Neural-network predictions for known or invented materials (not simulated directly):

Calculations on K3YAg3BiSe6 (space group P21/m) with ML-r²SCAN yield an electronic permittivity by r2SCAN of 7.03. With ML-HSE, we obtain for europium magnesium fluoride (EuMgF₄) (space group #63) an electronic permittivity of 2.20. Calculations on La2ZnIrO6 (space group P21/c) with ML-HSE yield an electronic permittivity of 5.42. With ML-r²SCAN, we obtain for indium niobium oxide (In₂NbO₅) (space group #14) an electronic permittivity of 5.69.